# Approximate values from a learned model for real and hypothetical materials (not simulated directly)

ML-r2SCAN run on barium praseodymium titanium oxide BaPr2Ti3O10 (space group #63) finished: hole mass = 2.73 m_0
ML-r2SCAN with hybrid band edges run on amorphous Hf0.9Ti0.1O1.45N0.36 on SiGe (remark: a learned potential made the glass; this method failed a lab check) finished: conduction-band offset ΔEc (insulator relative to the semiconductor) = 1.28 eV
an ML model of a learned potential run on amorphous Ge0.7As0.19S0.11 finished: mass density (ρ) = 4.67 g/cm3
an ML model of a dielectric-dependent hybrid+SOC run on AgTa0.25Nb0.75O3/LaAl0.25Y0.75O3 on NaTa0.75Nb0.25O3(001) (remark: this method failed a lab check) finished: conduction band discontinuity ΔEc (positive if higher in the second layer) = 3.58 eV